ML estimates for known or invented materials (not calculations).

When Cr1 Mn1 O6 Te1(001) surface in P21212, No. 18 (from the bulk band edges) is calculated with ML-HSE06, the ionization potential is 8.08 eV.

When P-3m1 La2O2Se(01-11)/Imma Zn2SnO4(100) [spinel (110)] is calculated with ML-r²SCAN+rVV10 (remark: this method failed a lab check), the work of separation W_sep is 1.34 J/m2.